Ni4Ag5 in Immm; ML-r²SCAN+rVV10; shear modulus 46.5 GPa
BaMn4Sb3S11 in P1; ML-r²SCAN+D4; shear modulus 18.4 GPa
C8H14N6S2Zn in P-1; ML-r²SCAN+rVV10; shear modulus 5.7 GPa
RbSc3O5 in R32; ML-DFT (r2SCAN); shear modulus 57 GPa
MgInPSe in Pmn21; ML-r²SCAN+rVV10; shear modulus 22.0 GPa
NdPd3B in Pm-3m; ML-DFT (r2SCAN); shear modulus 30.6 GPa
TiNi4Au in F-43m; ML-DFT (r2SCAN); shear modulus 101 GPa
Mg9TcO8(VO4)2 in R-3m; ML-r²SCAN+U+rVV10; shear modulus 80 GPa
Sr7In4Si9 in P63cm; ML-DFT (r2SCAN); shear modulus 34.7 GPa
TlSr6MnFeSi6O21 in R-3; ML-DFT (r2SCAN); shear modulus 47.0 GPa
RbScSe2 in R-3m; ML-DFT (r2SCAN); shear modulus 27.5 GPa
Pd2Sb3Te in P-3m1; ML-r²SCAN+rVV10; shear modulus 23.7 GPa